Output of a DFT surrogate

ML-r²SCAN run on C5H10N2O [Cc] finished: static εr = 3.75
ML-HSE06 run on Sc2Si2O7 [P4_32_12] finished: predicted bandgap energy = 6.56 eV